| formula | theory | remark | formation energy [eV/atom] |
|---|---|---|---|
| glassy La32Si8O52.2N7.8 | ML-DFT (r2SCAN) | a learned potential made the glass | -3.15 |
| glassy GaGeSbSe (atomic ratio Ga:Ge:Sb:Se = 14:12:40:34) | ML-r2SCAN+D3 | a learned potential made the glass | -0.17 |
| amorphous As58La35Y7 oxide | ML-DFT (r2SCAN) | a learned potential made the glass | -2.65 |
| amorphous Ti62Si27Ta11 oxide | ML-DFT (r2SCAN) | a learned potential made the glass | -2.89 |